These calculated values have been blurred a little, so none is exact.

For a system consisting of Be_Al or Be_Ga at the AlAs/GaAs(001) interface (1.56×10¹⁴ per cm²), the approximate r²SCAN E(Ga site, bulk GaAs) − E(main interface site) is about -0.1 eV.
The value we adopt for the approximate r²SCAN energy difference (Ga site in the 3rd atomic plane of GaN minus main interface site) of Zn_Al or Zn_Ga at the Al0.25Ga0.75N/GaN(0001) interface (2.85×10¹⁴ per cm²) is about 0.00 eV.
Note that the approximate HSE dopant energy on the Ge lattice site in the third Ge atomic layer from the interface, relative to the primary interface site for Sn substituting for Ge or Si at the interface between Si0.5Ge0.5 and the Ge(001) substrate (1.55×10¹⁴ per cm²) (remark: the alloy is an ordered stand-in) is -0.02 eV.
The energy difference (Sb site in the 3rd atomic plane of GaSb minus main interface site) that approximate r²SCAN assigns to substitutional P on the Sb site at the InAs/GaSb(001) interface (1.33×10¹⁴ per cm²) is 0.14 eV.
We consider Zn_Al or Zn_Ga at the AlN/GaN(0001) interface (2.85×10¹⁴ per cm²), for which the approximate r²SCAN E(Ga site, 5th atomic layer of GaN) − E(main interface site) is 0.00 eV.
We consider substitutional C on the As site at the In0.5Al0.5As/In0.5Ga0.5As(001) interface (1.44×10¹⁴ per cm²), for which the approximate r²SCAN E(As site, bulk In0.5Al0.5As) − E(main interface site) is about 0.06 eV.
Checked the approximate HSE E(Si site, interior of Si) − E(main interface site) for Sn incorporated on Ge or Si sites at the boundary between the Ge layer and the underlying Si(110) (1.59×10¹⁴ per cm²) and got 0.0 eV.
For C in place of Ge or Si at the interface of Ge on Si(111) (1.95×10¹⁴ per cm²), the E(Si site, interior of Si) − E(main interface site) expected from approximate r²SCAN is 0.04 eV.
According to approximate HSE, the interfacial interstitial energy relative to the main interface site for Cl as an interstitial at the interface of GaAs on Ge(001) (1.55×10¹⁴ per cm²) (remark: another sort of site lies lower) equals about 0.01 eV.
The approximate r²SCAN result for the ΔE (main interface site → interstitial site in Ge interior) of interstitial oxygen at the interface of germanium grown on (001)-oriented silicon (1.69×10¹⁴ per cm²) (remark: a nearly equal site gives another shift) is about 1.68 eV.
When Bi in place of Si at the interface of GaP on Si(001) (1.69×10¹⁴ per cm²) is treated with approximate HSE, the E(Si site, interior of Si) − E(main interface site) is about 0.02 eV.
If you need the E(Si site, bulk Si0.5Ge0.5) − E(main interface site) for an interfacial Te_Ge or Te_Si defect in the Si0.5Ge0.5/Si(001) heterostructure (1.69×10¹⁴ per cm²) (remark: the alloy is an ordered stand-in), approximate r²SCAN gives 0.1 eV.
The relative energy of an interstitial in the bulk of GaAs (main interface site as zero) obtained with approximate HSE for H as an interstitial at the interface of GaAs on Ge(001) (1.55×10¹⁴ per cm²) (remark: another sort of site lies lower) is 0.46 eV.
In the approximate r²SCAN description of Sn substituting for Ge at the interface between GaAs and the Ge(110) substrate (1.46×10¹⁴ per cm²), the ΔE vs. main interface site (Ge site, atomic layer 1 of Ge) is 0.0 eV.
When Se in place of Ge or Si at the interface of Ge on Si(111) (1.95×10¹⁴ per cm²) is treated with approximate HSE, the E(Si site, interior of Si) − E(main interface site) is 0.03 eV.
According to approximate HSE, the relative energy (Si site in the 2nd atomic layer of Si0.5Ge0.5 vs. main interface site) for an interfacial Tl_Ge or Tl_Si defect in the Si0.5Ge0.5/Si(111) heterostructure (1.95×10¹⁴ per cm²) (remark: the alloy is an ordered stand-in) equals about 0.01 eV.
Approximate r²SCAN ΔE vs. main interface site (Si site, atomic layer 1 of Si) for an interfacial N_Ge or N_Si defect in the Si0.5Ge0.5/Si(001) heterostructure (1.69×10¹⁴ per cm²) (remark: another sort of site lies lower; the alloy is an ordered stand-in): about 0.0 eV.
